ML-HSE06 hybrid DFT predicts that Ra2MgTa2O7 in P63/mmc has a predicted bandgap energy of 0.44 eV. ML-HSE06 hybrid DFT gives LiIn2P2AuO10 in P21 a predicted bandgap energy of 3.56 eV. ML-GW (G₀W₀@r²SCAN) predicts that Mg8AlZnN15 in Pbam has a predicted bandgap energy of 3.50 eV. ML-HSE06 hybrid DFT predicts that Fe2ScTe2 in P-3m1 has a predicted bandgap energy of 0.00 eV. ML-HSE06 hybrid DFT gives PrSiAu3C4 in P-6m2 (remark: 4f levels left out) a predicted bandgap energy of 0.00 eV. ML-HSE06 hybrid DFT predicts that CaMgCu2Pd2 in P2/c has a predicted bandgap energy of 0.00 eV. ML-HSE06 hybrid DFT predicts that K8Ta7MoO23N in P4mm has a predicted bandgap energy of 2.45 eV. ML-HSE06 hybrid DFT gives Pr8Te3Se3N4 in C2/c (remark: 4f levels left out) a predicted bandgap energy of 1.67 eV.